Values estimated by a neural network for known or invented materials (not calculations).

Ba3Ti on amorphous HfO2 was studied in ML-r²SCAN (remark: a learned potential made the glass), where its unrelaxed work of separation equals 2.66 J/m².
Within ML-r2SCAN+rVV10, Cu₆InP₃ (P4/mmm, tetragonal) is found to have a shear modulus of 31.6 GPa.
Within ML-r²SCAN, Hf₃Co₂Cu (P4/mmm, tetragonal) is found to have a shear modulus of 69 GPa.
the K₂Co₃Se₄ (100) surface (Fmmm, orthorhombic) (from the bulk band edges) was studied in ML-HSE, where its ionization energy equals 4.84 eV.
Within ML-r2SCAN+rVV10, LiSe3Br (Pmna) is found to have a mean lattice thermal conductivity with one isotope of each element at 300 K by the Boltzmann equation in r2SCAN of 0.76 W/(m K).
the Nb₄BAs₃ (20-21) surface (P6₃/mmc, hexagonal) was studied in ML-GGA-PBEsol, where its surface energy equals 2.41 J/m².
Within ML-r²SCAN, amorphous 64.8Al₂O₃·25.7B₂O₃·9.5BaO (remark: a learned potential made the glass) is found to have a static dielectric constant of 7.39.
Ag₃PdIn₃O₈ (Cm, monoclinic) was studied in ML-r²SCAN, where its shear modulus equals 26.0 GPa.
Within ML-HSE, amorphous Ge34Se66 (remark: a learned potential made the glass) is found to have an estimated gap without tail states of 2.18 eV.
Within ML-r²SCAN, Y₃B₅C (P-62m, hexagonal) is found to have a formation energy of -0.60 eV per atom.
Mg(0001) on AlF3(11−20) (rhombohedral trifluoride structure) was studied in ML-r2SCAN+rVV10 with HSE06 band edges, where its electron barrier equals 1.81 eV.
Zn₃P₂ (100) [P4₂/nmc] on top of AgBr (100) [Fm-3m] was studied in ML-r2SCAN+rVV10 (remark: this method failed a lab check), where its work of separation equals 0.79 J/m².
Within ML-r²SCAN, Y6Cu5Al (Cmmm) is found to have a formation energy of -0.25 eV per atom.
TlSmS2 (I222) was studied in ML-HSE, where its electronic permittivity equals 6.82.
Sc₂TiO₅ (Pnma, orthorhombic) (at T = 300 K) was studied in ML-r²SCAN, where its isotopically pure lattice thermal conductivity equals 4.6 W/(m K).
a-Ge₂₆Sb₅₉Te₁₅ was studied in ML-r2SCAN+D3 (remark: a learned potential made the glass), where its estimated gap without tail states equals 0.97 eV.
Within ML-r²SCAN, a neutral S vacancy in Ti4InC2S (P-6m2) (S-rich) is found to have a formation energy of 4.14 eV.
N on O's site in Mg2V2O7 (P21/c) (in the growth that favours it most) was studied in ML-r2SCAN with HSE06 band edges (remark: further charges may be stable), where its formation energy with Fermi level in mid gap equals 3.79 eV.
LaLuO₃ (R-3c, rhombohedral) was studied in ML-r²SCAN (remark: without LO-TO splitting), where its highest zone-center phonon equals 657 cm⁻¹.
R-3 Ba2BiSbO6(11-20) on P63mc GaN(10-10) was studied in ML-r2SCAN+rVV10 with HSE06 band edges, where its valence offset (film less substrate) equals 0.18 eV.
The (11-20) surface of YInGeIrPd (R3m) was studied in ML-r²SCAN, where its work function equals 4.10 eV.
Within ML-r2SCAN+rVV10, a-Zr₅₈N₄₂ (ρ = 3.021 g/cm³) (remark: a learned potential made the glass) is found to have a formation energy of -1.20 eV/atom.
Within ML-r²SCAN, Sc₅TiCo₂SbP₂ (Fm-3m, cubic) is found to have a formation energy of -0.89 eV per atom.
Within ML-r2SCAN+rVV10, a-In₅₉Si₁₉S₂₂ (remark: a learned potential made the glass) is found to have a Young's modulus of 44.6 GPa.